{"compound": "SrDyTcBiO6", "space_group": "R-3m", "system": "(0001) facet, from the bulk band edges", "method": "ML-r2SCAN", "remark": "4f levels left out", "VBM depth below vacuum [eV]": 3.36}
{"compound": "GeV2MoO10", "space_group": "P3m1", "method": "ML-r2SCAN", "electron effective mass m* [m_e]": 2.50}
{"compound": "amorphous Ga8Sn3Se84Te5", "method": "ML-r²SCAN+rVV10", "remark": "a learned potential made the glass", "E [GPa]": 15.2}
{"compound": "intermetallic VIr", "space_group": "Imm2", "method": "ML-r2SCAN", "predicted bandgap energy [eV]": 0.00}